Surrogate-model predictions

With ML-estimated hybrid DFT (HSE06), we obtain for the As-Sn pair (As_O–Sn_Hf) in ferroelectric orthorhombic HfO2 (remark: shallow levels aren't counted) a trap level Et − Ev (5+/3+) of 1.62 eV.
Calculations on the Ga-vacancy pair (Ga_C–V_Si) in 4H-SiC with surrogate hybrid DFT (HSE06) (remark: shallow levels aren't counted) yield a trap level Et − Ev (2+/+) of 0.06 eV.